Estimates, from a fitted model

# ML-estimated fusion temperature [K]; ML-estimated atomic volume [Å³ per atom]; ML-estimated bulk modulus [GPa]; ML-estimated enthalpy of formation ΔH_f [eV/atom]
CuSb 805 19.56 71 -0.03
samarium vanadium nickel oxide SmVNi2O4 1776 11.51 145 -2.22